# A fitted model's guesses (not first-principles results)

amorphous Ge-S-Te (44 at.% S and 6 at.% Te, balance Ge) was studied in an ML model of a learned potential, where its density equals 3.82 g/cm³.

amorphous Si81Y19 oxynitride with 26% N was studied in an ML model of a learned potential, where its density equals 3.06 g/cm³.

Within an ML model of a learned potential, amorphous La$_{43.7}$O$_{37.7}$N$_{18.6}$ is found to have a density of 5.55 g/cm³.

amorphous Si$_{24.7}$Mg$_{18.6}$O$_{34}$N$_{22.7}$ was studied in an ML model of a learned potential, where its density equals 2.79 g/cm³.

amorphous Si97Ta3 oxynitride with 27% N was studied in an ML model of a learned potential, where its density equals 2.70 g/cm³.

amorphous Si50Ga14S36 was studied in an ML model of a learned potential, where its density equals 2.97 g/cm³.

Within an ML model of a learned potential, amorphous Si$_{30}$Ta$_{3.2}$Sc$_{2.1}$O$_{51.7}$N$_{12.9}$ is found to have a density of 2.99 g/cm³.

Within an ML model of a learned potential, amorphous Si38Al25La24Ta13 oxide is found to have a density of 4.28 g/cm³.

amorphous Se-Ge-Sb-Ga (16 at.% Ge, 15 at.% Sb and 8 at.% Ga, balance Se) was studied in an ML model of a learned potential, where its density equals 4.68 g/cm³.

amorphous Si$_{23}$Y$_{13}$Al$_{2.3}$O$_{47.5}$N$_{14.2}$ was studied in an ML model of a learned potential, where its density equals 3.58 g/cm³.

amorphous Te-Sb-Ga (27 at.% Sb and 6 at.% Ga, balance Te) was studied in an ML model of a learned potential, where its density equals 5.94 g/cm³.

a-Al₀.₅₃Si₀.₄₁La₀.₀₆O₀.₉₀₆N₀.₅₃₂ was studied in an ML model of a learned potential, where its density equals 3.18 g/cm³.

amorphous S-As-Sb (17 at.% As and 3 at.% Sb, balance S) was studied in an ML model of a learned potential, where its density equals 2.53 g/cm³.

Within an ML model of a learned potential, amorphous S-Ga-Te-Sb (24 at.% Ga, 22 at.% Te and 12 at.% Sb, balance S) is found to have a density of 4.36 g/cm³.

Within an ML model of a learned potential, amorphous silicon tantalum aluminum oxide (Si$_{0.62}$Ta$_{0.27}$Al$_{0.11}$O$_{2.08}$) is found to have a density of 3.51 g/cm³.

Within an ML model of a learned potential, amorphous Sb-Te-Ge-Se (26 at.% Te, 23 at.% Ge and 18 at.% Se, balance Sb) is found to have a density of 5.52 g/cm³.

Within an ML model of a learned potential, amorphous silicon titanium strontium magnesium oxide (Si$_{0.4}$Ti$_{0.36}$Sr$_{0.15}$Mg$_{0.09}$O$_{1.76}$) is found to have a density of 3.36 g/cm³.

Within an ML model of a learned potential, amorphous Al69Y31 oxide is found to have a density of 3.74 g/cm³.

Within an ML model of a learned potential, amorphous Si94Ti6 oxynitride with 13% N is found to have a density of 2.36 g/cm³.

Within an ML model of a learned potential, amorphous Ge24Si10Se46Te20 is found to have a density of 4.20 g/cm³.

amorphous tantalum lanthanum silicon oxide (Ta$_{0.56}$La$_{0.24}$Si$_{0.2}$O$_{2.16}$) was studied in an ML model of a learned potential, where its density equals 6.09 g/cm³.

Within an ML model of a learned potential, amorphous Al53Sr38Si9 oxide is found to have a density of 3.48 g/cm³.

amorphous S-Ge-Sb-Si (21 at.% Ge, 11 at.% Sb and 7 at.% Si, balance S) was studied in an ML model of a learned potential, where its density equals 2.97 g/cm³.

amorphous Si85Al9Ta6 oxide was studied in an ML model of a learned potential, where its density equals 2.50 g/cm³.